Formula; Symmetry; System; Method; Remark; Result
Ba1 La2 Ni9; Pnnm; (010) surface plane; ML-r2SCAN; -; work function Φ 2.82 eV
Pnma PtSi(100) on R-3m PtCoO2(01-12); -; -; ML-r2SCAN+rVV10; this method failed a lab check; ideal work of separation 2.43 J m-2
NaSmSe2; R-3m; Al on Sm's site; ML-HSE06; "further charges may be stable; 4f levels left out"; ε(+/0) − Ev 0.10 eV
Ga2 Ni1 Zr1; Cmcm; (010) surface plane; ML-RPBE; -; adsorption energy of atomic oxygen at the GGA-RPBE level -0.93 eV
1L-ZrS₂ contacted by NiSi₂ (110); -; -; ML-r2SCAN+rVV10 with HSE06 band edges; this method failed a lab check; Schottky barrier height for electrons 0.35 eV
amorphous Sc₀.₉Ca₀.₁O₁.₄₅–Si interface; -; -; ML-r2SCAN with hybrid band edges; "a learned potential made the glass; this method failed a lab check"; barrier height for electrons going from the semiconductor to the insulator 1.62 eV
Ho1 In1 Ni1; P6̄2m; -; ML-r2SCAN; -; shear modulus μ 33.9 GPa
1L-α-In₂Se₃ (tetrahedral In down) contacted by Cd (0001); -; -; ML-r2SCAN+rVV10; -; unrelaxed interfacial cleavage energy 0.36 J m-2
ZrIrPdSn; F-43m; -; ML-r2SCAN; -; estimated VBM–CBM gap 0.00 eV
Cd3 Se4 Zn1; P6₃mc; -; ML-r2SCAN+rVV10; -; estimated VBM–CBM gap 1.25 eV
KMoO(P2O7); P21/c; -; ML-r2SCAN+rVV10; -; κL (avg., isotopically pure, 300 K, r2SCAN-BTE) 1.08 W m⁻¹ K⁻¹
O8 Si3 Sn1; Immm; -; ML-r2SCAN; -; direction-averaged coefficient of linear thermal expansion (CLTE) at 300 K 5.3 ×10⁻⁶ K⁻¹
Pbam Pb3O4(100) on Fd-3m Ge(100), fit 2; -; -; ML-r2SCAN+rVV10 with HSE06 band edges; -; barrier height for holes going from the film to the substrate -1.50 eV
B5 Ba1 K1 O9; P2₁/c; -; ML-r2SCAN; -; effective mass of electrons 0.62 m₀
In₀.₁₈₇₅Al₀.₁₂₅Ga₀.₆₈₇₅As₀.₃₇₅P₀.₆₂₅/Al₀.₅₆₂₅Ga₀.₄₃₇₅As heterostructure, (110) orientation, at the in-plane lattice constant of GaAs₀.₇₅P₀.₂₅; -; -; ML-HSE06 + SOC; this method failed a lab check; barrier height for electrons going from the first layer to the second layer -0.08 eV
HfSi6; C2/m; -; ML-r2SCAN; -; resistivity ρ at 300 K 27.4 uOhm cm
Rb4Bi2O5; Pnna; (010) surface; an ML model of the study of adsorption in HSE06+D4 (starting from r2SCAN's structures); -; H adsorption energy (HSE06+D4) 0.22 eV
In1 Mo10 Re2 S12 Se4 Th1; P1̄; temperature: 300; ML-r2SCAN; -; κL (avg., isotopically pure, 300 K, r2SCAN-BTE) 0.99 W m⁻¹ K⁻¹
Ba2 Np1 O5; C2/c; (100) surface plane, from the bulk band edges; ML-HSE06; -; ionisation energy 4.34 eV
monolayer GaSe on PdTe2; -; -; ML-r2SCAN+rVV10; -; unrelaxed interfacial cleavage energy 0.25 J m-2
Na3Pd4Sc3Te14; R3m; -; ML-HSE06; -; estimated VBM–CBM gap 0.00 eV
amorphous S-Ge-Se (23 at.% Ge and 21 at.% Se, balance S); -; -; an ML model of a learned potential; -; mass density (ρ) 2.74 g/cm³
Cu1 Ge2 Sb2; R3̄m; (101̄1) surface plane; ML-r2SCAN+rVV10; -; surface energy σ 0.60 J m-2
β-Al₁.₂₅In₀.₂₅Ga₀.₅O₃/β-Al₁.₂₅In₀.₅Ga₀.₂₅O₃ heterostructure, (010) orientation, at the in-plane lattice constant of β-Al₁.₂₅Ga₀.₇₅O₃; -; -; an ML model of a dielectric-dependent hybrid + SOC; this method failed a lab check; barrier height for holes going from the first layer to the second layer -0.04 eV